monoclinic TeSe₅ (C2), Br_Se
functional: ML-HSE06
remark: further charges may be stable
transition level above valence band (+1/0): 0.7 eV

a-W-In-Si-O (cation ratio W:In:Si = 58:35:7)
functional: ML-r2SCAN
remark: a learned potential made the glass
static dielectric constant: 11